Output of a DFT surrogate for materials that may not exist (not calculations).

- TeBr4O13 [#2], 300 K: ML-r²SCAN+rVV10 heat-capacity-weighted anharmonic phonon linewidth as a percentage of frequency 4.31
- Sr2SbInO6 [#147], 300 K: ML-r²SCAN heat-capacity-weighted anharmonic phonon linewidth as a percentage of frequency 3.76